# Output of a DFT surrogate for possibly hypothetical materials (not first-principles results)

ML-r²SCAN run on orthorhombic SrLaMnSi (No. 47) finished: lead of parallel spins over the best other order = -51 meV per magnetic atom
ML-r²SCAN run on tetragonal La4Ge2Sb (No. 122) finished: Young's modulus = 71 GPa